# Predictions of a model fitted to DFT for materials that may not exist (not calculations)

Calculations on BiMn2O4 in No. 6 with ML-r2SCAN yield a Debye temperature from the mean lattice vibrational frequency of 580 K.
With ML-r2SCAN+rVV10, we obtain for BeGeAsP in I212121 a Debye temperature from the mean lattice vibrational frequency of 578 K.
With ML-r2SCAN, we obtain for Sr4PtTi2O10 in No. 64 a Debye temperature from the mean lattice vibrational frequency of 612 K.
With ML-r2SCAN, we obtain for Lu2IClO2 in P63mc a Debye temperature from the mean lattice vibrational frequency of 447 K.
With ML-r2SCAN, we obtain for SrLa2O4 in No. 167 a Debye temperature from the mean lattice vibrational frequency of 452 K.
Calculations on CuPuF6 in No. 2 with ML-r2SCAN yield a Debye temperature from the mean lattice vibrational frequency of 473 K.
Calculations on Pb2ErMoO6 in No. 123 with ML-r2SCAN+U yield a Debye temperature from the mean lattice vibrational frequency of 523 K.
Calculations on Ba2YTaO6 in No. 194 with ML-r2SCAN+U yield a Debye temperature from the mean lattice vibrational frequency of 544 K.